Surrogate-model predictions (not calculations)

crystal  space group  system  theory  remark  result
Lu₇YO₁₂  #24  T/K = 300  ML-DFT-r2SCAN  -  lattice contribution to thermal conductivity in the isotopically pure limit 12 W/m-K
RhSbSe  #198  Li in an interstitial position (Liᵢ)  ML-DFT-HSE06  further charges may be stable  (+/0) level relative to the valence band maximum 1.2 eV
β-Al0.5In0.25Ga1.25O3/β-AlIn0.25Ga0.75O3 on β-Al0.75In0.25GaO3(−201)  -  -  an ML model of a dielectric-dependent hybrid with spin–orbit coupling  this method failed a lab check  conduction band offset ΔE_c (positive if lower in β-Al₀.₅In₀.₂₅Ga₁.₂₅O₃) 0.4 eV
KPbRhCl₆  #163  -  ML-r2SCAN+rVV10  -  enthalpy of formation -1.4 eV/atom
ZrO₂ with a largely disordered Sr₃Al overlayer, with 4.5 interfacial O atoms per nm²  -  -  ML-DFT-r2SCAN  a learned potential made the glass  unrelaxed work of separation 3.4 J m-2
Pd(111) on BaSO4(001) (baryte structure)  -  -  ML-r2SCAN+rVV10 with HSE06 band edges  -  electron Schottky barrier 4.7 eV
Fm-3m MgS(100) on I41/a SrMoO4(001)  -  -  ML-r2SCAN+rVV10 with HSE06 band edges  -  valence band offset ΔE_v (positive if lower in SrMoO₄) 2.8 eV
Pd₂InSb  #187  -  ML-DFT-r2SCAN  -  enthalpy of formation -0.5 eV/atom
ordered ZnSe₀.₂₅Te₀.₇₅  #215  Te interstitial (Teᵢ), optimal growth conditions for forming the defect  ML-r2SCAN with HSE06 band edges  further charges may be stable  defect formation energy E^f for a mid-gap Fermi level 2.5 eV
LaCu₄Zn₆(30-31) surface  #187  -  ML-DFT-r2SCAN  -  E_surf 1.2 J m-2
CsSmTe₂  #166  -  ML-r2SCAN+rVV10  4f levels left out  predicted E_g 1.5 eV
In₁₇Ge₃₈Te₃₆Se₉ glass  -  -  ML-r2SCAN with HSE06's shift  a learned potential made the glass; this method failed a lab check  predicted optical gap E_opt from Tauc extrapolation 0.3 eV
Ge₈₃Sb₁₇ glass  -  -  ML-r2SCAN+rVV10  a learned potential made the glass  gravimetric density 5.5 g/cc
Sc₂RhSi₂(221) surface  #127  -  an ML model of the study of adsorption in HSE06 (starting from r2SCAN's structures)  -  E_ads(H) from HSE06 -1.0 eV
Sc₄MgY₅  #123  neutral vacancy on the Y sublattice (V_Y), yttrium-rich environment  ML-DFT-r2SCAN  -  formation energy E_f 1.7 eV
CaZnO₂  #33  -  ML-DFT-r2SCAN  -  electron effective mass m* 0.4 m0
Al₉Zn₂Co₆Si₄  #12  -  ML-DFT-r2SCAN  -  predicted E_g 0.0 eV
zinc monoxide  #216  substitutional F impurity at the O site (F_O)  ML-DFT-HSE06  further charges may be stable  (+/0) level relative to the valence band maximum 2.4 eV
BeBaSe₂  #115  -  ML-r2SCAN+rVV10  -  predicted E_g 1.6 eV
Fm-3m NaBr(100) on P3221 SiO2(10-10)  -  -  ML-r2SCAN+rVV10 with HSE06 band edges  -  valence band offset ΔE_v (positive if lower in SiO₂) 1.9 eV
cubic ScN (100)/cubic CaSe (100) junction  -  -  ML-r2SCAN+rVV10  this method failed a lab check  work of separation W_sep 0.5 J m-2
film of tetragonal SnO (001) on tetragonal Ca₃BN₃ (110)  -  -  ML-r2SCAN+rVV10 with HSE06 band edges  -  valence band offset ΔE_v (positive if lower in Ca₃BN₃) -0.1 eV
orthorhombic Mo₂C (010)/rhombohedral CdCN₂ (01-12) junction  -  -  ML-r2SCAN+rVV10  this method failed a lab check  work of separation W_sep 2.0 J m-2
Hf₄GaC₂(0001) surface  #194  -  ML-r2SCAN+rVV10  -  E_surf 2.1 J m-2
(SiO₂)₀.₇₀₁(Al₂O₃)₀.₂₉₉ glass  -  -  an ML model of a learned potential  -  specific mass 2.4 g/cc
film of rhombohedral SrNiF₆ (10-10) on tetragonal AlInP₂ (112) [zincblende (110)]  -  -  ML-r2SCAN+rVV10 with HSE06 band edges  -  valence band offset ΔE_v (positive if lower in AlInP₂) -3.2 eV
LiAgIrF₆  #12  -  ML-DFT-r2SCAN  -  enthalpy of formation -1.9 eV/atom
rock salt-type NaF (001) covered by Cd (0001)  -  -  ML-r2SCAN+rVV10 with HSE06 band edges  -  electron Schottky barrier 3.7 eV
PdW₃(PO₄)₆  #146  -  ML-r2SCAN+U  -  electron effective mass m* 6 m0
monolayer MoS2 on PdBi2  -  -  ML-r2SCAN+rVV10 with HSE06 band edges  this method failed a lab check  electron Schottky barrier 0.2 eV
amorphous Ge11Si7S82  -  -  an ML model of a learned potential  -  specific mass 2.0 g/cc
La₃ScIn₂O₉  #10  -  ML-DFT-HSE06  -  electronic contribution to the dielectric constant 4.2